Crystal, Theory, Interface energy E_int [J/m2]
PdGa5/InGaAs2 (001) contact, ML-r²SCAN, 0.5
LaSi2 on Cd2SeTe(001), ML-r²SCAN, -0.9
VPt2/GaP (110) contact, ML-r²SCAN, 0.8
ZrRuSi/AlN (000-1) contact, ML-r²SCAN, 2.1
FeGe/AlP (001) contact, ML-r²SCAN, 1.6
Pt3In/InGaAs2 (110) contact, ML-r²SCAN, 0.3
LaCu2 on BeTe(110), ML-r²SCAN, -1.1
Hf2Ga/H-terminated diamond (111) contact, ML-r²SCAN, 0.7
ScGe on AlP(001), ML-r²SCAN, 0.0
Ta2B/AlN (10-10) contact, ML-r²SCAN, 2.9
Nb3Ga2/InP (110) contact, ML-r²SCAN, 0.6
ScIn3/6H-SiC (0001) contact, ML-r²SCAN, 1.3
WGe2 on 3C-SiC(001), ML-r²SCAN, 2.1
NiAl on 6H-SiC(000-1), ML-r²SCAN, 2.1
IrO2/AlN (000-1) contact, ML-r²SCAN, -3.8
Zr3Cu4Si2/GaSb (100) contact, ML-r²SCAN, 0.6
Zr3Au/InP (100) contact, ML-r²SCAN, -1.0
Mg2La on BAs(110), ML-r²SCAN, -1.0
ZrW2/AlAs (001) contact, ML-r²SCAN, 0.6
HfMo2/InGaP2 (001) contact, ML-r²SCAN, -0.1
NbCo2Ga/β-Ga2O3 (100) contact, ML-r²SCAN, 1.7
Pt7Cu/GaP (110) contact, ML-r²SCAN, -0.4
Ca5Si3 on BeTe(110), ML-r²SCAN, -1.1
Ag on AlGaN2(0001), ML-r²SCAN, 1.7
HfGe2/In2AsP (001) contact, ML-r²SCAN, 0.0
Gd3Si5 on AlP(110), ML-r²SCAN, 0.2
Hf2Ga3 on CdZnTe2(110), ML-r²SCAN, 0.9
Ni3Sn4/InAlP2 (001) contact, ML-r²SCAN, 0.8
Gd3Si5/AlAs (110) contact, ML-r²SCAN, 0.1
ZrGa2/ZnO (0001) contact, ML-r²SCAN, -2.1
Be2Fe/Si (111) contact, ML-r²SCAN, 1.6
Er5Ga3 on AlGaN2(000-1), ML-r²SCAN, -0.1